Surrogate-model predictions

HfTe5(010)/Ti4O5(100) stack
functional: ML-estimated r2SCAN+rVV10
ideal work of separation (W_sep): 1.21 J/m^2

SrZnO2(001)/BeS(111)B stack
functional: ML-estimated r2SCAN+rVV10
ideal work of separation (W_sep): 1.71 J/m^2

Nb2C(100)/BiTi8O7(010) stack
functional: ML-estimated r2SCAN+rVV10
ideal work of separation (W_sep): 2.94 J/m^2

P63/mmc ZrNi3(0001) on Fm-3m CeO2(111)
functional: ML-estimated r2SCAN+rVV10
remark: this method failed a lab check: work of separation
ideal work of separation (W_sep): 1.96 J/m^2

P4/mmm CuAu(110) on Cmcm BaCu4S3(011)
functional: ML-estimated r2SCAN+rVV10
remark: this method failed a lab check: work of separation
ideal work of separation (W_sep): 1.39 J/m^2

V(110)/NaRhO2(10-14) stack
functional: ML-estimated r2SCAN+rVV10
remark: this method failed a lab check: work of separation
ideal work of separation (W_sep): 3.71 J/m^2

AlInP2(100) [zincblende (110)]/PbZrO3(001) stack
functional: ML-estimated r2SCAN+rVV10
ideal work of separation (W_sep): 1.24 J/m^2

Bi(01-12)/ZnF2(100) stack
functional: ML-estimated r2SCAN+rVV10
remark: this method failed a lab check: work of separation
ideal work of separation (W_sep): 0.3 J/m^2

Sn(101)/RbErS2(0001) stack
functional: ML-estimated r2SCAN+rVV10
remark: this method failed a lab check: work of separation
ideal work of separation (W_sep): 0.29 J/m^2

YPd3(111)/Ti(0001) stack
functional: ML-estimated r2SCAN+rVV10
ideal work of separation (W_sep): 4.14 J/m^2

V(110)/TiO2-terminated SrTiO3(001) (cubic perovskite type) interface
functional: ML-estimated r2SCAN+rVV10
remark: this method failed a lab check: a work of adhesion's change between two substrates
separation work: 2.97 J/m^2

TiB(001)/TiAl3(001) stack
functional: ML-estimated r2SCAN+rVV10
ideal work of separation (W_sep): 3.88 J/m^2

Sc(0001)/MgTiO3(0001) (ilmenite type) interface
functional: ML-estimated r2SCAN+rVV10
remark: this method failed a lab check: a work of adhesion's change between two substrates
separation work: 2.63 J/m^2

Zr(0001)/ZnWO4(010) (wolframite type) interface
functional: ML-estimated r2SCAN+rVV10
remark: this method failed a lab check: a work of adhesion's change between two substrates
separation work: 2.98 J/m^2

BiGaO3(010)/Nb2O5(100) stack
functional: ML-estimated r2SCAN+rVV10
ideal work of separation (W_sep): 0.42 J/m^2

rhombohedral CuAlO2(11-20)/cubic CsPbBr3(110) stack
functional: ML-estimated r2SCAN+rVV10
ideal work of separation (W_sep): 0.63 J/m^2

HoHg(110)/YB12(110) stack
functional: ML-estimated r2SCAN+rVV10
ideal work of separation (W_sep): 3.21 J/m^2

Cd(0001)/Nb3B2(100) stack
functional: ML-estimated r2SCAN+rVV10
ideal work of separation (W_sep): 2.31 J/m^2

SrHg(110)/CaPtF6(01-12) stack
functional: ML-estimated r2SCAN+rVV10
remark: this method failed a lab check: work of separation
ideal work of separation (W_sep): 3.99 J/m^2

YB6(110)/VB2(10-11) stack
functional: ML-estimated r2SCAN+rVV10
ideal work of separation (W_sep): 2.64 J/m^2

IrGe4(0001)/HfS2(0001) stack
functional: ML-estimated r2SCAN+rVV10
remark: this method failed a lab check: work of separation
ideal work of separation (W_sep): 0.72 J/m^2

I-4 Ti3Ge(101) on Pnma LaYO3(110)
functional: ML-estimated r2SCAN+rVV10
remark: this method failed a lab check: work of separation
ideal work of separation (W_sep): 2.07 J/m^2

NiS(02-21)/HfSiS(001) stack
functional: ML-estimated r2SCAN+rVV10
ideal work of separation (W_sep): 0.73 J/m^2

P63/mmc Mg(0001) on P3221 CaIr2P2(0001)
functional: ML-estimated r2SCAN+rVV10
remark: this method failed a lab check: work of separation
ideal work of separation (W_sep): 1.95 J/m^2